{"compound": "Cu8TlCs3S8", "space_group": "I4/mmm, tetragonal", "method": "ML-GW (G0W0@HSE06)", "estimated band gap [eV]": 1.11}
{"compound": "BiNi2Mg", "space_group": "P4/mmm, tetragonal", "method": "ML-HSE06", "estimated band gap [eV]": 0.00}
{"compound": "C7H9GdOS", "space_group": "P2_1/c, monoclinic", "method": "ML-HSE06", "estimated band gap [eV]": 4.19}
{"compound": "BiCs5O4F2", "space_group": "Amm2, orthorhombic", "method": "ML-HSE06", "estimated band gap [eV]": 3.63}
{"compound": "U8Sr4RaBa3O32", "space_group": "P2/m, monoclinic", "method": "ML-HSE06", "estimated band gap [eV]": 3.53}
{"compound": "AgNi2NbTeO10", "space_group": "P4/nmm, tetragonal", "method": "ML-HSE06", "estimated band gap [eV]": 0.80}
{"compound": "CsMgZn3As3", "space_group": "Pnma", "method": "ML-HSE06", "estimated band gap [eV]": 1.11}
{"compound": "GeTe3O8", "space_group": "Ia-3, cubic", "method": "ML-HSE06", "estimated band gap [eV]": 4.94}
{"compound": "NiMgLa2O6", "space_group": "P-1, triclinic", "method": "ML-HSE06", "estimated band gap [eV]": 2.82}
{"compound": "GaF2", "space_group": "C2/c, monoclinic", "method": "ML-HSE06", "estimated band gap [eV]": 3.63}
{"compound": "VZr3S8", "space_group": "R-3m, rhombohedral", "method": "ML-HSE06", "estimated band gap [eV]": 0.68}
{"compound": "HgCo2Y2As2Se9", "space_group": "P4/mmm, tetragonal", "method": "ML-HSE06", "estimated band gap [eV]": 0.50}
{"compound": "TiLiCsS3", "space_group": "Cmcm, orthorhombic", "method": "ML-HSE06+D3", "estimated band gap [eV]": 2.03}
{"compound": "EuSnCl4", "space_group": "R-3m", "method": "ML-HSE06", "estimated band gap [eV]": 1.99}
{"compound": "Zr5PtSr6O18", "space_group": "C2/m, monoclinic", "method": "ML-HSE06", "estimated band gap [eV]": 3.97}
{"compound": "Ga3Te4I", "space_group": "C2", "method": "ML-HSE06", "estimated band gap [eV]": 1.73}
{"compound": "Ag2SrGe2", "space_group": "I4/mmm, tetragonal", "method": "ML-HSE06", "estimated band gap [eV]": 0.00}
{"compound": "Pd2Ba5N6", "space_group": "P2_12_12_1, orthorhombic", "method": "ML-HSE06", "estimated band gap [eV]": 0.88}
{"compound": "Ba4Ca2Ga2As2Se5", "space_group": "Cm", "method": "ML-HSE06", "estimated band gap [eV]": 1.20}
{"compound": "Be2Si5O12", "space_group": "C2, monoclinic", "method": "ML-HSE06", "estimated band gap [eV]": 7.47}
{"compound": "GaPSe2S2", "space_group": "P1", "method": "ML-HSE06", "estimated band gap [eV]": 2.70}
{"compound": "CaVSO5", "space_group": "C2/c", "method": "ML-HSE06", "estimated band gap [eV]": 2.87}
{"compound": "YCeSbBr2", "space_group": "P3m1, trigonal", "method": "ML-HSE06", "estimated band gap [eV]": 0.00}
{"compound": "carbon nitride imide (C2HN3)", "method": "ML-HSE06", "estimated band gap [eV]": 6.49}